compound  symmetry  method  intensity reflection coefficient at 650 nm [%]
rhombohedral Au5Cu  R-3m, #166  ML-r2SCAN meta-GGA  82.2
hexagonal Al3Au2PtMg3  P-62m, #189  ML-r2SCAN meta-GGA  75.1
Sr2Pb3Ir3  Pm  ML-r2SCAN meta-GGA  53.8
hexagonal Rh3ErAs2  P6/mmm, #191  ML-r2SCAN meta-GGA  54.5